Properties predicted by machine learning for materials that may not exist (not first-principles results).

With ML-r2SCAN meta-GGA, we obtain for a neutral Pt vacancy in Si2CPt (I-42d) (Pt-rich) a formation enthalpy of 2.52 eV.
With ML-r²SCANh, we obtain for a neutral S vacancy in FeCr2SeS3 (Imm2) (S-rich) a formation enthalpy of 3.49 eV.
With ML-r²SCAN+rVV10, we obtain for the neutral Cl vacancy in double perovskite Cs2AgAuCl6 (I4/mmm, no. 139) (Cl-rich chemical potentials) a formation enthalpy of 1.69 eV.
With ML-r²SCAN+rVV10, we obtain for the neutral S vacancy in monoclinic KCuPaS4 (P2_1/m, no. 11) (S-rich chemical potentials) a formation enthalpy of 0.90 eV.
With ML-r2SCAN meta-GGA, we obtain for the neutral Mn vacancy in cubic Mn2Rh6B (Fm-3m, no. 225) (Mn-rich chemical potentials) a formation enthalpy of 2.91 eV.
Calculations on the neutral O vacancy in triclinic Ba2YWO6 (P-1, no. 2) (O-rich chemical potentials) with ML-r²SCAN+U yield a formation enthalpy of 6.05 eV.
With ML-r2SCAN meta-GGA, we obtain for the neutral O vacancy in tetragonal Ba5Ge3O (P4/ncc, no. 130) (O-rich chemical potentials) a formation enthalpy of 5.90 eV.
With ML-r2SCAN meta-GGA, we obtain for the neutral S vacancy in triclinic Cu2CdTiS4 (P-1, no. 2) (S-rich chemical potentials) a formation enthalpy of 2.86 eV.
With ML-r2SCAN meta-GGA, we obtain for the neutral O vacancy in monoclinic Na9Zr6Ge3O16 (C2/m, no. 12) (O-rich chemical potentials) a formation enthalpy of 6.07 eV.
With ML-r2SCAN meta-GGA, we obtain for a neutral Ti vacancy in Ru2TiSi (Fm-3m) (Ti-rich) a formation enthalpy of 3.42 eV.
With ML-r2SCAN meta-GGA, we obtain for the neutral Sb vacancy in monoclinic SrCuSb2O7 (P2_1/c, no. 14) (Sb-rich chemical potentials) a formation enthalpy of 9.07 eV.
Calculations on the neutral N vacancy in orthorhombic Mg2VN3 (Cmc2_1, no. 36) (N-rich chemical potentials) with ML-r2SCAN meta-GGA yield a formation enthalpy of 3.31 eV.
Calculations on the neutral Ge vacancy in tetragonal Ba2Al3AgGe4 (P-4m2, no. 115) (Ge-rich chemical potentials) with ML-r2SCAN meta-GGA yield a formation enthalpy of 0.53 eV.
Calculations on a neutral S vacancy in Pd13S2 (P-1) (S-rich) with ML-r2SCAN meta-GGA yield a formation enthalpy of 2.04 eV.
With ML-r2SCAN meta-GGA, we obtain for the neutral Ag vacancy in tetragonal Ag2InBS4 (I-4, no. 82) (Ag-rich chemical potentials) a formation enthalpy of 0.73 eV.
Calculations on the neutral Au vacancy in hexagonal Au2Ga2Sb (P6_3/mmc, no. 194) (Au-rich chemical potentials) with ML-r2SCAN meta-GGA yield a formation enthalpy of 0.70 eV.
Calculations on the neutral Fe vacancy in monoclinic TaNb2Fe12Ni3 (Pm, no. 6) (Fe-rich chemical potentials) with ML-r2SCAN meta-GGA yield a formation enthalpy of 1.74 eV.
With ML-r2SCAN meta-GGA, we obtain for a neutral O vacancy in Ba5GaTe4O15 (Cm) (O-rich) a formation enthalpy of 1.74 eV.
Calculations on the neutral As vacancy in orthorhombic V2AsB2 (Cmmm, no. 65) (As-rich chemical potentials) with ML-r2SCAN meta-GGA yield a formation enthalpy of 1.83 eV.
With ML-r2SCAN meta-GGA, we obtain for the neutral N vacancy in rhombohedral Y3Sc3Ga2N8 (R-3m, no. 166) (N-rich chemical potentials) a formation enthalpy of 1.76 eV.
Calculations on the neutral Al vacancy in cubic SrCaMgAl (F-43m, no. 216) (Al-rich chemical potentials) with ML-r2SCAN meta-GGA yield a formation enthalpy of 0.76 eV.
Calculations on the neutral Cu vacancy in orthorhombic CuZnSnO4 (Imma, no. 74) (Cu-rich chemical potentials) with ML-r2SCAN meta-GGA yield a formation enthalpy of 3.45 eV.
Calculations on the neutral Zr vacancy in rhombohedral Zr15Ag2Sr2Sb (R-3m, no. 166) (Zr-rich chemical potentials) with ML-r²SCAN+rVV10 yield a formation enthalpy of 1.58 eV.
With ML-r2SCAN meta-GGA, we obtain for the neutral S vacancy in tetragonal Ni5SnS2 (I4/mmm, no. 139) (S-rich chemical potentials) a formation enthalpy of 2.28 eV.
With ML-r2SCAN meta-GGA, we obtain for a neutral Sn vacancy in Ba5Ga2Sn5 (C2/m) (Sn-rich) a formation enthalpy of 1.03 eV.
With ML-r2SCAN meta-GGA, we obtain for a neutral Rh vacancy in Li5Rh3Pd2 (P-6m2) (Rh-rich) a formation enthalpy of 0.92 eV.
With ML-r²SCAN+rVV10, we obtain for the neutral Sb vacancy in cubic Cu24Al7Sb (Pm-3m, no. 221) (Sb-rich chemical potentials) a formation enthalpy of 1.10 eV.
Calculations on the neutral Ag vacancy in rhombohedral AgVSe2 (R3m, no. 160) (Ag-rich chemical potentials) with ML-r²SCAN+rVV10 yield a formation enthalpy of 0.14 eV.
With ML-r2SCAN meta-GGA, we obtain for the neutral Ag vacancy in orthorhombic AgNbSe3 (Cmcm, no. 63) (Ag-rich chemical potentials) a formation enthalpy of 0.26 eV.
Calculations on the neutral As vacancy in monoclinic Ba3Si2As4 (C2/c, no. 15) (As-rich chemical potentials) with ML-r²SCAN+rVV10 yield a formation enthalpy of 2.77 eV.
Calculations on a neutral Sr vacancy in Sr2Pd2W (Immm) (Sr-rich) with ML-r2SCAN meta-GGA yield a formation enthalpy of 2.06 eV.
Calculations on a neutral Sr vacancy in BaLaSr2O5 (P4/nmm) (Sr-rich) with ML-r²SCAN+U yield a formation enthalpy of 6.94 eV.